Ge/In0.3125Ga0.6875As0.125P0.875 on GaAs(110)
functional: ML-HSE06+SOC
remark: this method failed a lab check
band offset VBM(Ge) − VBM(In0.3125Ga0.6875As0.125P0.875): 0.91 eV

Cd0.9375Zn0.0625Se–Mg0.6875Cd0.3125Se heterointerface on a (001) Zn0.0625Cd0.9375Se substrate
functional: ML-HSE06+SOC
remark: this method failed a lab check
band offset VBM(Zn0.0625Cd0.9375Se) − VBM(Cd0.3125Mg0.6875Se): 0.46 eV

AlP0.0625As0.9375–In0.25Al0.25Ga0.5As0.4375Sb0.5625 heterointerface on a (001) GaSb substrate
functional: ML-HSE06+SOC
remark: this method failed a lab check
band offset VBM(AlAs0.9375P0.0625) − VBM(In0.25Al0.25Ga0.5As0.4375Sb0.5625): -0.54 eV

CdSe–Mg0.3125Cd0.6875S heterointerface on a (001) InP substrate
functional: ML-HSE06+SOC
remark: this method failed a lab check
band offset VBM(CdSe) − VBM(Cd0.6875Mg0.3125S): 0.84 eV

In0.75Ga0.25As0.8125Sb0.1875–InSb0.5625P0.4375 heterointerface on a (001) InAs substrate
functional: ML-HSE06+SOC
remark: this method failed a lab check
band offset VBM(In0.75Ga0.25As0.8125Sb0.1875) − VBM(InP0.4375Sb0.5625): -0.21 eV

Cd0.5625Zn0.4375Se–InP heterointerface on a (001) InP substrate
functional: ML-HSE06+SOC
remark: this method failed a lab check
band offset VBM(Zn0.4375Cd0.5625Se) − VBM(InP): -0.35 eV

In0.5Ga0.5As/Cd0.4375Mg0.5625Se on InP(001)
functional: ML-HSE06+SOC
remark: this method failed a lab check
band offset VBM(In0.5Ga0.5As) − VBM(Cd0.4375Mg0.5625Se): 1.28 eV

Ga0.125Al0.875As–Ge heterointerface on a (001) Si0.6875Ge0.3125 substrate
functional: ML-HSE06+SOC
remark: this method failed a lab check
band offset VBM(Al0.875Ga0.125As) − VBM(Ge): -1.15 eV

CdTe0.8125S0.1875–Mg0.0625Cd0.9375Te heterointerface on a (001) CdTe substrate
functional: ML-HSE06+SOC
remark: this method failed a lab check
band offset VBM(CdS0.1875Te0.8125) − VBM(Cd0.9375Mg0.0625Te): -0.01 eV

Mg0.375Cd0.625Te–MgTe heterointerface on a (001) CdTe substrate
functional: ML-HSE06+SOC
remark: this method failed a lab check
band offset VBM(Cd0.625Mg0.375Te) − VBM(MgTe): 0.43 eV

Ge–Ge0.4375Si0.5625 heterointerface on a (001) Si0.71875Ge0.28125 substrate
functional: ML-HSE06+SOC
remark: this method failed a lab check
band offset VBM(Ge) − VBM(Si0.5625Ge0.4375): 0.61 eV

In0.25Ga0.75As0.6875Sb0.3125–Ga0.5In0.5As heterointerface on a (001) GaAs substrate
functional: ML-HSE06+SOC
remark: this method failed a lab check
band offset VBM(In0.25Ga0.75As0.6875Sb0.3125) − VBM(In0.5Ga0.5As): 0.40 eV

Zn0.5Mg0.5Se0.5Te0.5–In0.4375Al0.4375Ga0.125As0.875P0.125 heterointerface on a (001) InAs0.5625P0.4375 substrate
functional: ML-HSE06+SOC
remark: this method failed a lab check
band offset VBM(Zn0.5Mg0.5Se0.5Te0.5) − VBM(In0.4375Al0.4375Ga0.125As0.875P0.125): -0.59 eV

In0.9375Ga0.0625As/In0.3125Al0.375Ga0.3125Sb on GaSb(110)
functional: ML-HSE06+SOC
remark: this method failed a lab check
band offset VBM(In0.9375Ga0.0625As) − VBM(In0.3125Al0.375Ga0.3125Sb): -0.59 eV

Al0.75Ga0.25Sb/In0.625Ga0.375As0.75Sb0.25 on InAs(001)
functional: ML-HSE06+SOC
remark: this method failed a lab check
band offset VBM(Al0.75Ga0.25Sb) − VBM(In0.625Ga0.375As0.75Sb0.25): 0.06 eV

Ga0.875In0.125As–Zn0.5625Mg0.4375S0.625Se0.375 heterointerface on a (001) ZnS0.125Se0.875 substrate
functional: ML-HSE06+SOC
remark: this method failed a lab check
band offset VBM(In0.125Ga0.875As) − VBM(Zn0.5625Mg0.4375S0.625Se0.375): 1.74 eV

In0.0625Al0.6875Ga0.25Sb–In0.9375Al0.0625P0.6875Sb0.3125 heterointerface on a (001) GaSb substrate
functional: ML-HSE06+SOC
remark: this method failed a lab check
band offset VBM(In0.0625Al0.6875Ga0.25Sb) − VBM(In0.9375Al0.0625P0.6875Sb0.3125): 0.25 eV

In0.5Ga0.5As0.5Sb0.5/AlAs on In0.25Al0.75As(001)
functional: ML-HSE06+SOC
remark: this method failed a lab check
band offset VBM(In0.5Ga0.5As0.5Sb0.5) − VBM(AlAs): 1.21 eV

Al0.8125Ga0.1875As0.125Sb0.875–Cd0.5Zn0.5Se heterointerface on a (001) InP substrate
functional: ML-HSE06+SOC
remark: this method failed a lab check
band offset VBM(Al0.8125Ga0.1875As0.125Sb0.875) − VBM(Zn0.5Cd0.5Se): 1.39 eV

In0.0625Al0.8125Ga0.125As–Ge0.15625Si0.84375 heterointerface on a (110) Ge substrate
functional: ML-HSE06+SOC
remark: this method failed a lab check
band offset VBM(In0.0625Al0.8125Ga0.125As) − VBM(Si0.84375Ge0.15625): -0.44 eV

GaAs/In0.25Ga0.75As0.0625Sb0.9375 on In0.875Al0.125As(001)
functional: ML-HSE06+SOC
remark: this method failed a lab check
band offset VBM(GaAs) − VBM(In0.25Ga0.75As0.0625Sb0.9375): -0.43 eV

Ga0.625In0.375P–Zn0.8125Mg0.1875S0.125Se0.875 heterointerface on a (001) GaAs substrate
functional: ML-HSE06+SOC
remark: this method failed a lab check
band offset VBM(In0.375Ga0.625P) − VBM(Zn0.8125Mg0.1875S0.125Se0.875): 0.65 eV

In0.8125Ga0.1875As0.3125P0.6875–In0.375Ga0.625As0.6875Sb0.3125 heterointerface on a (001) InP substrate
functional: ML-HSE06+SOC
remark: this method failed a lab check
band offset VBM(In0.8125Ga0.1875As0.3125P0.6875) − VBM(In0.375Ga0.625As0.6875Sb0.3125): -0.63 eV

In0.875Al0.125As0.6875P0.3125–AlSb0.875As0.125 heterointerface on a (001) In0.5Al0.5As substrate
functional: ML-HSE06+SOC
remark: this method failed a lab check
band offset VBM(In0.875Al0.125As0.6875P0.3125) − VBM(AlAs0.125Sb0.875): -0.50 eV

InP0.8125As0.1875–InP0.6875As0.3125 heterointerface on a (001) In0.625Ga0.375As substrate
functional: ML-HSE06+SOC
remark: this method failed a lab check
band offset VBM(InAs0.1875P0.8125) − VBM(InAs0.3125P0.6875): -0.07 eV

ZnTe0.0625Se0.9375–ZnS0.6875Se0.25Te0.0625 heterointerface on a (001) GaAs substrate
functional: ML-HSE06+SOC
remark: this method failed a lab check
band offset VBM(ZnSe0.9375Te0.0625) − VBM(ZnS0.6875Se0.25Te0.0625): 0.19 eV

Al0.3125Ga0.6875As/Al0.0625Ga0.9375As on GaAs(110)
functional: ML-HSE06+SOC
remark: this method failed a lab check
band offset VBM(Al0.3125Ga0.6875As) − VBM(Al0.0625Ga0.9375As): -0.14 eV

In0.5Ga0.5As0.5P0.5–Al0.4375Ga0.5625As0.75Sb0.25 heterointerface on a (001) AlAs0.4375P0.5625 substrate
functional: ML-HSE06+SOC
remark: this method failed a lab check
band offset VBM(In0.5Ga0.5As0.5P0.5) − VBM(Al0.4375Ga0.5625As0.75Sb0.25): -0.32 eV

Ga0.625In0.375As–In0.8125Ga0.1875As0.9375P0.0625 heterointerface on a (001) Al0.8125Ga0.1875Sb substrate
functional: ML-HSE06+SOC
remark: this method failed a lab check
band offset VBM(In0.375Ga0.625As) − VBM(In0.8125Ga0.1875As0.9375P0.0625): 0.16 eV

Hg0.25Cd0.75S0.125Se0.875–ZnTe heterointerface on a (001) Zn0.5Cd0.5Te substrate
functional: ML-HSE06+SOC
remark: this method failed a lab check
band offset VBM(Hg0.25Cd0.75S0.125Se0.875) − VBM(ZnTe): -0.55 eV

In0.9375Ga0.0625As0.125P0.875–Ga0.125In0.875As heterointerface on a (001) In0.875Al0.125As substrate
functional: ML-HSE06+SOC
remark: this method failed a lab check
band offset VBM(In0.9375Ga0.0625As0.125P0.875) − VBM(In0.875Ga0.125As): -0.24 eV

Zn0.25Cd0.75S0.5Se0.5/AlSb on InP(001)
functional: ML-HSE06+SOC
remark: this method failed a lab check
band offset VBM(Zn0.25Cd0.75S0.5Se0.5) − VBM(AlSb): -1.62 eV